ML estimates (not simulated directly)

* VFe$_{3}$Al$_{4}$ [No. 139], neutral missing Fe atom, Fe-rich: ML-r2SCAN meta-GGA ΔE$_{f}$ 0.85 eV
* Gd3GeO7 [P-1], neutral Ge vacancy, Ge-rich: ML-r2SCAN meta-GGA ΔE$_{f}$ 8.01 eV
* HfMnN$_{2}$ [No. 166], neutral missing N atom, N-rich: ML-r2SCAN meta-GGA ΔE$_{f}$ 2.90 eV
* Zn$_{24}$Cr$_{5}$Cu$_{15}$Ni$_{4}$ [No. 160], neutral missing Zn atom, Zn-rich: ML-r2SCAN meta-GGA ΔE$_{f}$ 0.53 eV
* NaTaSe5 [Cmcm], neutral Na vacancy, Na-rich: ML-r²SCAN+rVV10 ΔE$_{f}$ 2.78 eV
* Cu$_{3}$Au [No. 223], neutral missing Au atom, Au-rich: ML-r2SCAN meta-GGA ΔE$_{f}$ 1.67 eV
* Ti$_{2}$SiO$_{6}$ [No. 62], neutral missing Si atom, Si-rich: ML-r2SCAN meta-GGA ΔE$_{f}$ 12.49 eV
* FeGa [No. 191], neutral missing Fe atom, Fe-rich: ML-r2SCAN meta-GGA ΔE$_{f}$ 1.29 eV
* V$_{3}$O$_{2}$Te$_{4}$ [No. 12], neutral missing O atom, O-rich: ML-r²SCAN+rVV10 ΔE$_{f}$ 4.23 eV
* Ba$_{3}$Sc$_{2}$Cd$_{3}$Rh$_{2}$O$_{12}$ [No. 146], neutral missing Sc atom, Sc-rich: ML-r2SCAN meta-GGA ΔE$_{f}$ 9.97 eV
* Ba$_{2}$In$_{2}$(B$_{2}$O$_{5}$)(BO$_{3}$)$_{2}$ [No. 147], neutral missing Ba atom, Ba-rich: ML-r2SCAN meta-GGA ΔE$_{f}$ 10.77 eV
* Ca$_{7}$Ge$_{3}$N$_{2}$ [No. 12], neutral missing N atom, N-rich: ML-r2SCAN meta-GGA ΔE$_{f}$ 2.18 eV
* Pt$_{3}$Sn [No. 59], neutral missing Pt atom, Pt-rich: ML-r2SCAN meta-GGA ΔE$_{f}$ 0.18 eV
* NiIrAl2Ge2 [P-4m2], neutral Ni vacancy, in the nickel-rich limit: ML-r2SCAN meta-GGA ΔE$_{f}$ 1.35 eV
* ZrPtMg [No. 62], neutral missing Mg atom, Mg-rich: ML-r2SCAN meta-GGA ΔE$_{f}$ 1.75 eV
* Ba2RuCO8 [P-3m1], neutral O vacancy, O-rich: ML-r2SCAN meta-GGA ΔE$_{f}$ 1.17 eV
* CaTi$_{2}$Al$_{20}$ [No. 8], neutral missing Ti atom, Ti-rich: ML-r2SCAN meta-GGA ΔE$_{f}$ 2.41 eV
* K$_{9}$SbTe$_{3}$ [No. 221], neutral missing K atom, K-rich: ML-r²SCAN+rVV10 ΔE$_{f}$ 1.13 eV
* RbHIF$_{7}$ [No. 2], neutral missing F atom, F-rich: ML-r2SCAN meta-GGA ΔE$_{f}$ 3.13 eV
* Zn$_{2}$Mo$_{2}$Ge$_{2}$N [No. 12], neutral missing N atom, N-rich: ML-r2SCAN meta-GGA ΔE$_{f}$ 1.48 eV
* manganese selenide [No. 194], neutral missing Se atom, Se-rich: ML-r²SCAN+rVV10 ΔE$_{f}$ 3.70 eV
* BaMg$_{2}$AgSi [No. 107], neutral missing Ag atom, Ag-rich: ML-r2SCAN meta-GGA ΔE$_{f}$ 0.99 eV
* ScTa$_{2}$Sr$_{2}$O$_{4}$Se$_{2}$ [No. 139], neutral missing Se atom, Se-rich: ML-r²SCAN+rVV10 ΔE$_{f}$ 4.20 eV
* Si$_{2}$SbTe$_{2}$S [No. 164], neutral missing Sb atom, Sb-rich: ML-r²SCAN+rVV10 ΔE$_{f}$ 0.54 eV
* SmNd$_{2}$Os$_{3}$As$_{9}$ [No. 107], neutral missing Nd atom, Nd-rich: ML-r2SCAN meta-GGA ΔE$_{f}$ 5.05 eV
* Cd$_{2}$BeO$_{3}$ [No. 15], neutral missing O atom, O-rich: ML-r2SCAN meta-GGA ΔE$_{f}$ 3.32 eV
* Cu$_{2}$CoTiS$_{4}$ [No. 121], neutral missing S atom, S-rich: ML-r²SCAN+rVV10 ΔE$_{f}$ 3.49 eV
* Na$_{2}$VPN$_{4}$ [No. 82], neutral missing N atom, N-rich: ML-r2SCAN meta-GGA ΔE$_{f}$ 2.90 eV
* hafnium oxide [No. 136], neutral missing Hf atom, Hf-rich: ML-r²SCAN+U ΔE$_{f}$ 16.49 eV
* Cs2Cd6S7 [P-421m], neutral S vacancy, S-rich: ML-r²SCAN+rVV10 ΔE$_{f}$ 2.49 eV
* TiNiRuIr [No. 47], neutral missing Ir atom, Ir-rich: ML-r2SCAN meta-GGA ΔE$_{f}$ 2.67 eV
* CuAl$_{2}$Si$_{2}$O$_{7}$F$_{2}$ [No. 62], neutral missing O atom, O-rich: ML-r2SCAN meta-GGA ΔE$_{f}$ 5.30 eV